Estimates, from a fitted model

For each compound: ML-estimated Young's modulus [GPa]; ML-estimated Debye characteristic temperature [K]
Gd2BaFe2O7, 177 420
In4Pt, 76 190
Ge0.96Si0.04 (P63/mmc), 114 360
Ca2SeO5, 85 410
K0.1Rb0.9C8, 154 500
SrCo1.9Ni0.1As2, 93 260
VC0.836O0.044, 405 820
SrEu2Gd2Ga2O10, 164 400
TiVW, 175 340
HZr2N3, 229 520
Fe0.4Ir0.6, 376 380
Sr3Hg2B2P3, 64 230
Ti0.91W0.09C, 477 850
Cr6SiAuC4, 289 540
Mn1.95Nb1.05, 232 420
Ga4NbNCl4, 42.1 210
TmSbO4 (I41/amd), 166 400
Hf2GeC, 247 380
Ba0.92Ni4Sn5.18Sb6.82 (Im-3), 116 270
Mg2Ti6Cd8Ni3Se25, 54 210
diplatinum trioxide (Pt2O3), 187 330
Ta0.85Hf0.15C0.99, 511 590
Zr2.4Hf0.6SnC2, 252 470
Te0.1Ni0.9, 183 360